Approximate values from a learned model for possibly hypothetical materials

crystal; symmetry; system; theory; remark; result
a-SiCaON (23 at.% Si, 20.4 at.% Ca, 37.4 at.% O and 19.3 at.% N); -; -; ML-r2SCAN+rVV10; a learned potential made the glass; density 2.9 g/cm³
Ba8Sn4Se3S9F8; I4/mmm, tetragonal; -; ML-HSE06; -; electronic permittivity 4.6
Ge2TeSe; Pm, monoclinic; Co replacing Ge, in the growth that favours it most; ML-r2SCAN+rVV10 with HSE06 band edges; further charges may be stable; formation energy with Fermi level in mid gap 0.8 eV
β-AlGa0.75In0.25O3/β-Ga0.5Al1.5O3 heterojunction, strained to β-In0.25Ga1.75O3 (001); -; -; an ML model of a dielectric-dependent hybrid with spin–orbit coupling; this method failed a lab check; hole barrier from the first layer into the second 0.1 eV
Si0.625Ge0.3125Sn0.0625/Ge0.875Si0.125 heterojunction, strained to Si0.59Ge0.41 (001); -; -; ML-HSE06 with spin–orbit coupling; this method failed a lab check; hole barrier from the first layer into the second -0.4 eV
InWO4; C2/m; -; ML-r2SCAN; -; shear modulus 95 GPa
Li2MgCd2Ag4P14 (001); I-42d, tetragonal; -; ML-r2SCAN+rVV10; -; surface energy 0.8 J/m²
single-layer SnSe/Sb(01-12); -; -; ML-r2SCAN+rVV10; -; unrelaxed work of separation 0.5 J/m²
amorphous gallium tantalum hafnium oxide (Ta/(Ga+Ta+Hf) = 0.24, Hf/(Ga+Ta+Hf) = 0.16); -; -; ML-r2SCAN+rVV10; a learned potential made the glass; formation energy -2.6 eV/atom
Im-3m Fe(110) on P21/c SrBiO3(010); -; -; ML-r2SCAN+rVV10; this method failed a lab check; work of separation 3.1 J/m²
GaSb2O6; P321, trigonal; -; ML-r2SCAN; -; formation energy -1.6 eV per atom
GaAs/AlP0.4375As0.5625 heterojunction, strained to In0.25Al0.75P (110); -; -; ML-HSE06 with spin–orbit coupling; this method failed a lab check; electron barrier from the first layer into the second -0.3 eV
amorphous Al59Si41 oxynitride with 17% N; -; -; an ML model of a learned potential; -; density 2.7 g/cm³
Cs2CdHfS4 (100); I-4, tetragonal; -; ML-r2SCAN; -; ionization energy 5.6 eV
amorphous Sb22S34Se44; -; -; ML-r2SCAN+rVV10; a learned potential made the glass; density 4.2 g/cm³
FeIn2F8; P-1, triclinic; -; ML-r2SCAN+U+rVV10; -; electron effective mass 0.5 electron masses
amorphous silicon aluminum oxide (Al/(Si+Al) = 0.4); -; -; an ML model of a learned potential; -; density 2.4 g/cm³
WSi2O7; P21, monoclinic; P replacing Si, in the growth that favours it most; ML-r2SCAN with HSE06 band edges; further charges may be stable; formation energy with Fermi level in mid gap -0.9 eV
LaInGeSe4; P31; Sb on Ge's site; ML-r2SCAN+rVV10 with HSE06 band edges; further charges may be stable; transition level above valence band (+1/0) 0.8 eV
LiYMgMoO6; P-3m1, trigonal; -; ML-HSE06; -; predicted band gap 3.8 eV
Sr2Rh2Al3 (201); C2/m, monoclinic; -; ML-RPBE; -; adsorption energy of N by RPBE -0.5 eV
Mg3La2Pb3; P63/mcm; -; ML-r2SCAN; -; bulk modulus 45 GPa
CuBe2BO4; P1; -; ML-HSE06; -; predicted band gap 3.8 eV
NaBiP2Se6; P21, monoclinic; -; ML-r2SCAN; -; predicted band gap 2.0 eV